| formula | symmetry | method | result |
|---|---|---|---|
| Y3Zr12Ga5Cu6Tc2Ru2 | R-3m | ML-r2SCAN meta-GGA | imaginary dielectric function ε2 (interband only) at 2 eV 22 |
| Y2V3Al | P4/mmm | ML-r2SCAN meta-GGA | imaginary dielectric function ε2 (interband only) at 0.5 eV 33 |
| NpYSe2Cl4 | Amm2 | ML-HSE06 hybrid DFT | cell volume per atom 30 Å3/atom |
| Sr4ThTa3N8 | R-3m | ML-r2SCAN meta-GGA | atomization energy per atom 6.0 eV per atom |
| Au2GaBi | Pmmn | ML-r²SCAN+rVV10 | maximum ρλ over the transport axes 15 ×10⁻¹⁶ Ω m² |
| CuNa2F6 | Imma | ML-HSE06+D3 | estimated E_gap with SO coupling 2.3 eV |
| NbCu5 | F-43m | ML-r2SCAN meta-GGA | paramagnetic Curie–Weiss temperature 47 K |
| RhNi2Al3 | P4/mmm | ML-r2SCAN meta-GGA | total magnon bandwidth W_mag 282 meV |
| Ca2Au4Ga3Ge | P4/nmm | ML-r2SCAN meta-GGA | −ε1/ε2 at 633 nm 0.8 |
| TiMnMoF8 | R-3 | ML-r²SCAN+U shifted to the HSE06 gap | 589 nm refractive index 1.6 |
| K2LiCa2F7 | P-421m | ML-r²SCAN + SOC | hole-band spin splitting 0.0 meV |
| CsMn(NO2)3 | R3 | ML-r2SCAN meta-GGA | maximum effective transverse piezoelectric stress constant of a clamped thin film 0.10 C/m2 |